Machine-learning estimates, not calculations

At the surrogate r2SCAN+rVV10 level, a film of LaZn(110) (Pm-3m) on Mg₂V₂O₇(001) (P-1) (remark: this method failed a lab check: work of separation) shows a work of separation W_sep of 1.66 J/m2.
At the surrogate r2SCAN+rVV10 level, a film of Pd₃S(111) (Cmcm) on Sn(110) (I4₁/amd) shows a work of separation W_sep of 2.87 J/m2.
At the surrogate r2SCAN+rVV10 level, Y₂Si₂O₇(111) with an Ir(111) overlayer (remark: this method failed a lab check: a work of adhesion's change between two substrates) shows a work of separation W_sep of 0.93 J/m2.
At the surrogate r2SCAN+rVV10 level, F-43m InAs(110) on Fd-3m La2Zr2O7(110) shows a work of separation W_sep of 0.55 J/m2.